We used a machine-learned model to estimate what the named method would give for every value below; these are not calculations or measurements. Some random noise has been added.

[ML-predicted HSE06] The neutral binding energy (referenced to the two isolated neutral defects, positive if pairing is favoured) for vanadium occupying one Ge site paired with an extra Pt atom between lattice sites at nearest-neighbour distance in Ge (Fd-3m) is about 1.2 eV.
ML-predicted HSE06 predicts the pairing energy (isolated neutral defects minus neutral pair, positive if bound) for a defect pair in germanium with the Co_i defect next to a substitutional B atom to be 1.1 eV.
When one Na atom adsorbed on the sheet in the first coordination shell of an adsorbed Sc atom in monolayer MoS2 is treated with ML-predicted HSE06, the pairing energy (isolated neutral defects minus neutral pair, positive if bound) is about 1.4 eV.
The complex binding energy (sum of the two neutral formation energies minus that of the neutral pair) obtained with ML-predicted HSE06 for a single O interstitial adjacent to substitutional Ru on the Si site in silicon is 0.2 eV.
Here the work of separation for the Cu(001)/CaF2(111) (fluorite structure) interface after the addition of 9.2e14 Ti atoms per square centimetre (remark: not checked against measurements) is given by ML-predicted r2SCAN as 1.3 J/m2.
The pair dissociation energy (energy needed to split the neutral pair into isolated neutral defects) for the nearest-neighbour configuration of As substituting for O and an interstitial Au atom in crystalline InGaZnO4, with Ga and Zn ordered in rows, according to ML-predicted HSE06, is 0.42 eV.
The ML-predicted r2SCAN+rVV10 data give the relaxed work of separation for Os(0001) on B-type pentoxide-type Nb2O5(111) with an amount of Al equivalent to 1/4 ML where the two meet (remark: this method failed a lab check: a work of adhesion's change between two substrates) as about 2.3 J/m2.
ML-predicted HSE06 predicts the pair binding energy (energy of the isolated neutral defects minus that of the neutral pair) for Hf substituting for Ge in the first coordination shell of one Ba atom in place of a host Ge atom in SiGe to be about 1.1 eV.
